Compound	Symmetry	Case	Method	Remark	Result
ZnGa3ON3	P1	In on Ga's site	ML-r²SCAN with HSE06 band edges	further charges may be stable	(0/-1) acceptor level above the valence band 3.25 eV
orthorhombic HgO	Pnma	-	ML-r²SCAN+rVV10	-	effective mass of holes 1.48 m_e
cubic GaN	F-43m	point defect Si_{N}	ML-r²SCAN with HSE06 band edges	further charges may be stable	(+1/0) donor level above the valence band 1.38 eV
Cl in Ti at 750 K	-	-	ML-r²SCAN	-	grain-boundary segregation free energy ΔG_seg -0.37 eV
TlInSe2(211) [I4/mcm]/LaOF(100) [P4/nmm] heterojunction	-	-	ML-r²SCAN+rVV10 with HSE06 band edges	-	valence band step from LaOF to TlInSe2 2.32 eV
(10-11)-oriented rhombohedral IrRu4Sc3 surface	R-3m	-	ML-r²SCAN	-	work function 3.63 eV
Pt3Si on Ga2AsSb(001)	-	-	ML-r²SCAN	-	interface energy E_int 0.16 J/m²
bilayer SI2	-	-	ML-r²SCAN+rVV10	this method failed a lab check	separation energy per unit area 0.218 J/m²
GdB2 on ZnTe(001)	-	-	ML-r²SCAN	-	interface energy E_int 0.11 J/m²
interface of BaxPb1−xSnO3 (x = 0.5) with KxNa1−xTaO3 (x = 0.5), coherently strained to (001)-oriented CaSnO3	-	-	an ML model of a dielectric-dependent hybrid+SOC	this method failed a lab check	conduction band step from Ba0.5Pb0.5SnO3 to K0.5Na0.5TaO3 0.41 eV
amorphous Mg0.9Ta0.1O0.7N0.3 on SiGe	-	-	ML-r²SCAN with hybrid band edges	a learned potential made the glass; this method failed a lab check	electron tunneling barrier 1.23 eV
F-43m CdTe(100) on I-42d MgGeAs2(001)	-	-	ML-r²SCAN+rVV10 with HSE06 band edges	-	valence band step from MgGeAs2 to CdTe -0.17 eV